{"formula": "Ag2InAlSe2S2", "sg": "P-1, No. 2", "case": "v_Al", "xc": "ML-r²SCAN+rVV10 with HSE06 band edges", "remark": "further charges may be stable", "acceptor ionization energy (0/1−) [eV]": 0.7}
{"formula": "Zn4Ru4Nd3", "sg": "I-43m, No. 217", "xc": "ML-DFT (r2SCAN)", "G-modulus [GPa]": 39}
{"formula": "Rb8HBr4Cl3", "sg": "R-3m", "xc": "ML-r²SCAN+rVV10", "estimated bandgap energy [eV]": 3.8}
{"formula": "Gd3InS6", "sg": "C2/m", "xc": "ML-DFT (r2SCAN)", "remark": "without LO-TO splitting", "maximum zone-center phonon frequency (no LO-TO splitting) [1/cm]": 327}
{"formula": "Na3ErB2O6", "sg": "Pmn21, No. 31", "case": "temperature: 300 K", "xc": "ML-DFT (r2SCAN)", "kL (no isotope scattering) [W/(m·K)]": 1.5}
{"formula": "amorphous Ta51Si36Y13 oxynitride with 33% N", "xc": "ML-hybrid DFT (HSE06)", "remark": "a learned potential made the glass", "estimated bandgap with tail states [eV]": 3.4}
{"formula": "USmNaO5", "sg": "P21/c, No. 14", "xc": "ML-hybrid DFT (HSE06)", "high-frequency dielectric constant ε∞": 3.8}
{"formula": "C4H3AgN2O", "sg": "P21/c, No. 14", "xc": "ML-r²SCAN+rVV10", "CBM effective mass [m₀]": 3}
{"formula": "ZnHg6Na", "sg": "I-42m, No. 121", "xc": "ML-DFT (r2SCAN)", "compression modulus [GPa]": 28}
{"formula": "a-SiO2-La2O3-Na2O-In2O3 (molar ratio 62.1:17.9:11:9)", "xc": "ML-r²SCAN with HSE06's shift", "remark": "a learned potential made the glass; this method failed a lab check", "estimated optical band gap (Tauc) [eV]": 5.3}
{"formula": "CaIr2P2", "sg": "P4/nmm", "xc": "ML-DFT (r2SCAN)", "ΔHf [eV/atom]": -0.9}
{"formula": "PtAgSbO6", "sg": "P-31c, No. 163", "xc": "ML-DFT (r2SCAN)", "ħω_p [eV]": 1.0}
{"formula": "K0.5Na0.5TaO3/La0.5Bi0.5In0.5Y0.5O3 on a (001) SrTiO3 substrate", "xc": "an ML model of a dielectric-dependent hybrid + spin-orbit coupling", "remark": "this method failed a lab check", "electron barrier from K0.5Na0.5TaO3 into La0.5Bi0.5In0.5Y0.5O3 [eV]": 1.1}
{"formula": "tetragonal copper aluminum disulfide (110)/tetragonal strontium disulfide (001) heterojunction, coincidence cell 2", "xc": "ML-r²SCAN+rVV10 with HSE06 band edges", "hole barrier from CuAlS2 into SrS2 [eV]": -0.2}
{"formula": "BaCoTe2O8", "sg": "R-3, No. 148", "xc": "ML-r²SCAN+U and HSE06", "high-frequency dielectric constant ε∞": 3.5}
{"formula": "Ga(010) on HfO2(111) (baddeleyite structure)", "xc": "ML-r²SCAN+rVV10 with HSE06 band edges", "barrier height ΦBn [eV]": 1.7}
{"formula": "cubic lithium selenide (110)/cubic barium stannate (100) heterojunction", "xc": "ML-r²SCAN+rVV10 with HSE06 band edges", "hole barrier from Li2Se into BaSnO3 [eV]": 2.1}
{"formula": "SnTi4Hf", "sg": "P6/mmm, No. 191", "xc": "ML-DFT (r2SCAN)", "remark": "without LO-TO splitting", "maximum zone-center phonon frequency (no LO-TO splitting) [1/cm]": 277}
{"formula": "In0.5Ga0.5P/In0.1875Ga0.8125As0.5625P0.4375 on a (110) GaAs substrate", "xc": "ML-HSE06 + spin-orbit coupling", "remark": "this method failed a lab check", "hole barrier from In0.5Ga0.5P into In0.1875Ga0.8125As0.5625P0.4375 [eV]": -0.3}
{"formula": "Na2P4O7", "sg": "Pmn21, No. 31", "xc": "ML-DFT (r2SCAN)", "CBM effective mass [m₀]": 2.3}
{"formula": "Sn4Cd8Ge4AsP15", "sg": "P1, No. 1", "case": "temperature: 300 K", "xc": "ML-DFT (r2SCAN)", "kL (no isotope scattering) [W/(m·K)]": 10}
{"formula": "thallium(0001) bonded to BaO-terminated cubic perovskite-type barium stannate (001)", "xc": "ML-r²SCAN+rVV10 with HSE06 band edges", "barrier height ΦBn [eV]": -0.1}
{"formula": "monolayer InSe on CoSi2(110)", "xc": "ML-r²SCAN+rVV10", "unrelaxed work of adhesion [J/m2]": 0.6}
{"formula": "Ni2Pd2Ge", "sg": "P3m1", "case": "(11-20) surface", "xc": "ML-DFT (r2SCAN)", "H adsorption energy (r2SCAN) [eV]": -0.6}
{"formula": "Ba in Al at 850 K", "xc": "ML-DFT (r2SCAN)", "free energy of solute segregation to grain boundaries [eV]": -2.2}
{"formula": "amorphous Hf47Y31Zr22 oxynitride with 39% N", "xc": "ML-r²SCAN with HSE06's shift", "remark": "a learned potential made the glass; this method failed a lab check", "estimated optical band gap (Tauc) [eV]": 3.4}
{"formula": "In0.1875Al0.625Ga0.1875As0.375P0.625/Hg0.0625Mg0.9375S on a (001) GaAs substrate", "xc": "ML-HSE06 + spin-orbit coupling", "remark": "this method failed a lab check", "electron barrier from In0.1875Al0.625Ga0.1875As0.375P0.625 into Hg0.0625Mg0.9375S [eV]": 0.0}
{"formula": "WTeSe", "sg": "P2/c, No. 13", "xc": "ML-r²SCAN+rVV10", "CBM effective mass [m₀]": 0.7}
{"formula": "1T-PdTe2(0001)/rhombohedral NaScO2(10-14) interface", "xc": "ML-r²SCAN+rVV10 with HSE06 band edges", "remark": "this method failed a lab check", "barrier height ΦBn [eV]": 4.1}
{"formula": "CaAl2GeO6", "sg": "C2", "xc": "ML-DFT (r2SCAN)", "static dielectric constant ε0": 9}
{"formula": "InIrCl6", "sg": "C2", "xc": "ML-r²SCAN+rVV10", "CBM effective mass [m₀]": 3}
{"formula": "Ba in the Cu matrix (T = 550 K)", "xc": "ML-DFT (r2SCAN)", "free energy of solute segregation to grain boundaries [eV]": -2.3}